ML-r²SCAN+rVV10 gives In4MnN4S in Cmc21 a shear modulus of 41 GPa.

ML-r²SCAN+rVV10 predicts that Ba4LaS5 in I4/m has a shear modulus of 30 GPa.